Machine-learning estimates, not calculations

We ran ML-estimated r2SCAN+rVV10 on I4/mmm TaNi2(001) on P63/mcm Zr5Si3(10-10) and found that its work of interfacial separation is 4.42 J m-2. We ran ML-estimated r2SCAN+rVV10 on IrO2 (110) on top of AlNbO4 (110) (remark: this method failed a lab check: work of separation) and found that its work of interfacial separation is 1.49 J m-2. When hexagonal CdS (10-10) on top of BiPO4 (10-10) is calculated with ML-estimated r2SCAN+rVV10, the work of interfacial separation is 0.38 J m-2. We ran ML-estimated r2SCAN+rVV10 on Os (0001) on top of AgScO2 (01-12) (remark: this method failed a lab check: work of separation) and found that its work of interfacial separation is 1.65 J m-2.